Estimates, from a fitted model

Columns: ML-estimated formation enthalpy [eV/atom]; ML-estimated shear modulus G [GPa]; ML-estimated thermal conductivity k [W/m·K]; ML-estimated bulk modulus [GPa]; ML-estimated volume per atom [Å³]
LiGaBr3Cl: -1.40 7.0 0.9 13.4 28.6
BiMnF$_{5}$: -2.58 25.1 0.9 44.4 14.75
Sr3Sm3GaSb6: -1.10 26.3 0.8 48.5 30.8
orthorhombic Gd$_{5}$Pb$_{4}$ (Pnma, #62): -0.68 27.4 1.0 53 29.7
RbBiCl$_{4}$: -1.46 7.3 0.45 15.6 30.7
ErZr$_{2}$Fe: -0.12 31.4 10 82 21.4
GaS$_{2}$: -0.74 19.4 4.1 30.2 22.4
NaGdH$_{2}$CO$_{5}$: -2.16 27.5 1.5 64 10.79